Estimates from a network trained on simulations for possibly hypothetical materials:

- VZn5CuAg5O12 in F-43m: ML-DFT (r2SCAN) Drude plasma frequency 1.11 eV
- Sr4Y2VGa6Co8 in I4mm, #107: ML-DFT (r2SCAN) Drude plasma frequency 1.89 eV
- YZrFe4Si4 in P4/mmm, #123: ML-DFT (r2SCAN) Drude plasma frequency 3.64 eV
- Ba2NbZn5 in Cmcm, #63: ML-DFT (r2SCAN) Drude plasma frequency 2.25 eV
- ScNi5Zn7 in Imm2, #44: ML-DFT (r2SCAN) Drude plasma frequency 4.01 eV
- CaFe2GeSi in P4/nmm, #129: ML-DFT (r2SCAN) Drude plasma frequency 2.74 eV
- VNi5Al in P4/mmm, #123: ML-DFT (r2SCAN) Drude plasma frequency 2.42 eV
- Sr4MgMnTi2O12 in Cm, #8: ML-r2SCAN+U Drude plasma frequency 1.47 eV
- ZnPdIr2 in I4/mmm: ML-DFT (r2SCAN) Drude plasma frequency 5.05 eV
- W3MnB4 in Cmce, #64: ML-r2SCAN, from the Fermi surface ⟨ω_p⟩ 4.06 eV
- Nb2Zn2Al in Cmmm: ML-DFT (r2SCAN) Drude plasma frequency 3.87 eV
- Ba2Ca4Bi3O2 in I4/mmm, #139: ML-r2SCAN+rVV10 Drude plasma frequency 1.98 eV